a-SnO2-ZnO-Al2O3-Ga2O3 (molar ratio 72.1:18.6:6.6:2.7) was studied in ML-r2SCAN with HSE06's shift (remark: a learned potential made the glass; this method failed a lab check), where its predicted Tauc gap equals 2.41 eV.
Within ML-r2SCAN with HSE06's shift, amorphous Sb40As19S31Ga10 (remark: a learned potential made the glass; this method failed a lab check) is found to have a predicted Tauc gap of 0.61 eV.